Surrogate-model predictions for real and hypothetical materials (not simulated directly):

tetragonal CuScGeTe$_{4}$ in I$\bar{4}$, tetragonal by ML-r²SCAN shifted to the HSE06 gap + SOC → refractive index at 589 nm (across c) 3.52
rhombohedral YZr$_{3}$Ru$_{4}$ in R$\bar{3}$m, rhombohedral by ML-DFT-r2SCAN → states at the Fermi level 0.266 per eV per atom
monoclinic Th$_{2}$SnO$_{5}$ in P2$_{1}$/m, monoclinic by ML-DFT-r2SCAN → mean longitudinal polar phonon 57.6 meV
tetragonal KNaTbNbO$_{5}$ in P4/nmm, tetragonal by ML-DFT-r2SCAN → vibrational free energy (200 K) 43.5 meV/atom
orthorhombic Si$_{4}$Ag$_{2}$Sb$_{8}$Se$_{9}$ in Pmm2, orthorhombic by ML-r²SCAN+rVV10 → elastic constant (C44) 10.0 GPa
monoclinic MgMn$_{2}$Ni$_{5}$TeSe$_{12}$ in C2/m, monoclinic by ML-r²SCAN+rVV10 → hydrostatic bulk modulus 54 GPa
orthorhombic ordered Mg$_{0.5}$Zn$_{0.5}$Se in Pmn2$_{1}$, orthorhombic by ML-DFT-r2SCAN → largest longitudinal d 3.8 pC/N
ZrF7As7O4 in Pc by ML-r²SCAN+rVV10 shifted to the HSE06 gap → direct absorption at 589 nm 0.0 per μm
monoclinic SrCaUO$_{5}$ in P2$_{1}$/m, monoclinic by ML-r²SCAN shifted to the HSE06 gap → efficiency of an ideal solar cell 0.5 μm thick by direct absorption 0.0 %
tetragonal Pd$_{4}$CuAl$_{3}$ in P4/mmm, tetragonal by ML-DFT-r2SCAN → highest plasma frequency 7.07 eV
monoclinic SrMgSc$_{3}$ZnGa$_{14}$Co$_{3}$ in Pm, monoclinic by ML-DFT-r2SCAN → bulk over shear modulus 1.69
orthorhombic CuSbHfS$_{4}$ in Imma, orthorhombic by ML-r²SCAN + SOC → valence spin splitting coefficient α 0.0000 eV Å
tetragonal LaRhAl$_{4}$Si$_{2}$ in P4/mmm, tetragonal by ML-DFT-r2SCAN → daylight through a 10 nm film 20.9 %
cubic ZnZrIr$_{2}$ in Fm$\bar{3}$m, cubic by ML-DFT-r2SCAN → interband ε2 (1.5 eV) 37.5
Ga$_{0.25}$Al$_{0.75}$As/AlP on a (001) AlAs substrate by ML-HSE06 + SOC → predicted first layer's gap 1.98 eV
hexagonal IrCu$_{6}$Sb$_{2}$ in P$\bar{6}$2m, hexagonal by ML-r²SCAN+rVV10 → reflectance (450 nm) 53.5 %